Estimated by a model fitted to DFT

* C2/m Ta2Te3(20-1) on Ama2 Sr2SnS4(100): ML-r2SCAN+rVV10 (remark: this method failed a lab check: work of separation) work of separation 0.34 J/m²
* CoGa(110) deposited on monoclinic Ga2O3(100): ML-r2SCAN+rVV10 (remark: this method failed a lab check: work of separation) work of separation 0.65 J/m²
* Fm-3m Al(111) on Pm-3m YbPd(111): ML-r2SCAN+rVV10 work of separation 3.06 J/m²
* TbAs(100) deposited on PbBi2S4(001): ML-r2SCAN+rVV10 (remark: this method failed a lab check: work of separation) work of separation 0.7 J/m²
* I4/mmm WSi2(001) on Fm-3m K2SnCl6(100): ML-r2SCAN+rVV10 (remark: this method failed a lab check: work of separation) work of separation 0.31 J/m²
* K(111) deposited on bcc W(100): ML-r2SCAN+rVV10 work of separation 0.98 J/m²
* CrB4(101) deposited on SrCN2(01-12): ML-r2SCAN+rVV10 (remark: this method failed a lab check: work of separation) work of separation 1.13 J/m²
* MoSe2(0001) deposited on CdBr2(0001) [4H polytype]: ML-r2SCAN+rVV10 work of separation 0.21 J/m²
* Zn(0001)/Ta2B(101) (CuAl2 type): ML-r2SCAN+rVV10 (remark: this method has passed no lab check, and failed one on pairs that react) work of separation 3.23 J/m²
* Cr3C(010) deposited on TiSi(110): ML-r2SCAN+rVV10 work of separation 4.97 J/m²
* P42/mnm IrO2(101) on P-3m1 CaMg2N2(0001): ML-r2SCAN+rVV10 (remark: this method failed a lab check: work of separation) work of separation 1.46 J/m²
* LaH2(110) deposited on TiIr3(110): ML-r2SCAN+rVV10 work of separation 3.73 J/m²
* AlF3(10-11) deposited on RhF3(0001): ML-r2SCAN+rVV10 work of separation 1.07 J/m²
* Ir(111)/SnO2(100) (rutile type): ML-r2SCAN+rVV10 (remark: this method failed a lab check: a work of adhesion's change between two substrates) work of separation 1.58 J/m²
* P63/mmc Mo2GaC(0001) on Cmcm HfTe5(021): ML-r2SCAN+rVV10 work of separation 2.35 J/m²
* NiMnSb(110) deposited on ZrRu(110): ML-r2SCAN+rVV10 work of separation 3.39 J/m²